ML estimates for materials that may not exist (not calculations)

## beryllium telluride (BeTe) (P63mc), aluminum dopant on a beryllium site
an ML model of the study of a defect (r²SCAN, against HSE06's band edges, with one trapped carrier's self-interaction removed) results
remark: further charges may be stable
defect's formation energy in mid-gap, under the growth that favours it: 0.87 eV

## ZnZrN2 (P3m1), niobium dopant on a zirconium site, in the growth that favours it most
ML-r²SCAN with HSE06 band edges results
remark: further charges may be stable
formation energy with Fermi level in mid gap: 0.90 eV